The following values are all machine-learning estimates of the named functional's results, rather than calculations or measurements. Some random noise has been added.

Turning to an interstitial Zr atom in the first coordination shell of the Ag_Ge substitutional defect in SiGe, ordered as zinc blende (the real alloy is random), the ML-HSE06 pair binding energy (energy of the isolated neutral defects minus that of the neutral pair) amounts to 2.17 eV.
Checked the ML-HSE06 binding energy (cost of moving the two defects far apart, all species neutral) for a pair of adjacent defects in monoclinic ZrO2 comprising the S_i defect and Ru at an interstitial site and got 3.79 eV.
According to ML-r2SCAN, the minimum segregation energy (interface minus semiconductor interior, at the most favourable site) for an extra Li atom between lattice sites at the interface of Si(111) with an overlayer of Zr5Ge3 (remark: an idealized interface) equals about -1.06 eV.
The energy of segregation (dopant at the optimal interface site minus dopant in the semiconductor) for an interface between Sb (arsenic type) and SiGe(001) containing an extra B atom between lattice sites (remark: an idealized interface), according to ML-r2SCAN, is -3.4 eV.
The ML-r2SCAN prediction for the energy of segregation (dopant at the optimal interface site minus dopant in the semiconductor) of a substitutional Al atom in the interfacial region of Hf2Cu/Si(110) (remark: an idealized interface) is -1.44 eV.
This section concerns Be occupying one Si site where amorphous Si0.6Ca0.4O1.16N0.29 meets SiGe(001) (remark: an idealized interface; a learned potential made the glass), whose minimum segregation energy (interface minus semiconductor interior, at the most favourable site) in ML-r2SCAN is about -0.72 eV.
